Machine-learning estimates, not calculations

We ran ML-estimated r2SCAN+rVV10 on gold(110) (Fm-3m)/osmium diphosphide (010) (Pnnm) (remark: this method failed a lab check: work of separation) and found that its work of separation W<sub>sep</sub> is 2.14 J/m^2.

We ran ML-estimated r2SCAN+rVV10 on gold(I) iodide (001) (P4<sub>2</sub>/ncm)/SrAs(10-10) (P-62m) and found that its work of separation W<sub>sep</sub> is 0.58 J/m^2.

We ran ML-estimated r2SCAN+rVV10 on SrTl(100) (Pm-3m)/AgScO<sub>2</sub>(01-12) (R-3m) (remark: this method failed a lab check: work of separation) and found that its work of separation W<sub>sep</sub> is 1.48 J/m^2.

When thorium tetrachloride (001) (I4<sub>1</sub>/amd)/iron monosilicide (100) (P2<sub>1</sub>3) is calculated with ML-estimated r2SCAN+rVV10, the work of separation W<sub>sep</sub> is 0.77 J/m^2.

When tungsten(110) (Im-3m)/calcium tungstate (101) (I4<sub>1</sub>/a) is calculated with ML-estimated r2SCAN+rVV10 (remark: this method failed a lab check: work of separation), the work of separation W<sub>sep</sub> is 0.89 J/m^2.

When scandium monosilicide (001) (Cmcm)/copper(II) sulfide (0001) (P6<sub>3</sub>/mmc) is calculated with ML-estimated r2SCAN+rVV10, the work of separation W<sub>sep</sub> is 2.07 J/m^2.

When Pnma IrSi(101) on Fd-3m Si(100) is calculated with ML-estimated r2SCAN+rVV10 (remark: this method failed a lab check: work of separation), the work of separation W<sub>sep</sub> is 2.66 J/m^2.

We ran ML-estimated r2SCAN+rVV10 on cobalt(110) (Fm-3m)/PtTe(0001) (R-3m) and found that its work of separation W<sub>sep</sub> is 2.09 J/m^2.